Estimates, from a fitted model

compound | ML-estimated high-frequency permittivity
Sn$_{0.83}$V$_{0.1472}$Ta$_{0.0077}$S$_2$: 7.3
Zn$_{0.99}$Mg$_{0.01}$O: 3.70
Mg$_{0.19}$Nb$_{1.81}$Sn$_{1.83}$O$_{6.39}$: 6.0
In$_2$Fe$_{0.33}$Cu$_{0.67}$Se$_4$ (Fd-3m): 9.1
Fe(BO$_2$)$_3$: 3.55
RbB2Cl7: 2.55
Ti$_2$PdS$_6$: 15.7
EuF1.9I0.1: 2.60
NdTaSe$_4$: 10.6
Cd$_3$Zn$_4$Cr$_2$S$_{10}$: 6.1
ErLuO$_3$: 3.76
Hg$_{0.98}$Pb$_{0.02}$I: 6.5
Al$_{0.86}$Ga$_{0.14}$N: 4.27
EuZn$_7$O$_{12}$ (Cm): 4.54
ZnYb$_4$S$_7$: 5.9
Bi$_{0.11}$Y$_{0.89}$VO$_4$ (I4$_1$/amd): 4.07